Estimates from a network trained on simulations for known or invented materials (not calculations)

Ba3Ir2O9 (R-3c), at a temperature of 300 K
functional: ML-DFT (r2SCAN)
lattice thermal conductivity without isotope scattering: 1.95 W/m-K

Cmcm YGe(001) on F-43m CdTe(100), fit 2
functional: ML-r2SCAN+rVV10 with HSE06 band edges
remark: this method failed a lab check
Schottky barrier Φ_n: 0.26 eV

TiZn3/Ge(110) Schottky junction
functional: ML-r2SCAN with HSE06 band edges
remark: this method failed a lab check
Schottky barrier Φ_n: 0.47 eV

BaPtP2O7 (411) surface (Pnma), from the bulk band edges
functional: ML-DFT (r2SCAN)
ionization potential: 5.96 eV

P in Al at 600 K
functional: ML-DFT (r2SCAN)
Gibbs energy of GB segregation: -0.58 eV

Ba2Pd5Sn4 (Fmmm)
functional: ML-DFT (r2SCAN)
bulk modulus B: 71 GPa

TaGa2 (I4/mmm), v_Ga^× center, Ga-rich
functional: ML-DFT (r2SCAN)
ΔE_f: 1.00 eV

Rh(001) on PbO(001) (litharge structure)
functional: ML-r2SCAN+rVV10 with HSE06 band edges
Schottky barrier Φ_n: 0.85 eV

Sn2Bi3Sb3S15 (P21/m)
functional: ML-hybrid DFT (HSE06)
clamped-ion dielectric permittivity ε(∞): 9.1

Fr2ThF6 (P-62m), at a temperature of 300 K
functional: ML-DFT (r2SCAN)
lattice thermal conductivity without isotope scattering: 1.37 W/m-K

sodium cobalt oxide (R-3m)
functional: ML-hybrid DFT (HSE06)
predicted energy band gap: 4.06 eV

CaMg2Ti10 (Imma)
functional: ML-DFT (r2SCAN)
formation energy: 0.12 eV per atom

a-LaSmO3/GaN gate stack
functional: ML-r2SCAN with hybrid band edges
remark: a learned potential made the glass; this method failed a lab check; 4f levels left out
conduction-edge offset (insulator relative to the semiconductor): 1.49 eV

Ta2Mo7Pd2C3 (P4bm)
functional: ML-DFT (r2SCAN)
formation energy: -0.21 eV per atom

CoGa3/Si(110) Schottky junction, with segregated Se
functional: ML-r2SCAN with HSE06 band edges
remark: this method failed a lab check
Schottky barrier Φ_n: 0.39 eV

Sc2ZrCrN4 (111) surface (Pmmn)
functional: ML-DFT (r2SCAN)
specific surface energy: 1.99 J m⁻²